| Formula | Space group | Method | Hydrostatic bulk modulus [GPa] |
|---|---|---|---|
| Ge2TeSe2 | R-3m | ML-r2SCAN+rVV10 | 35 |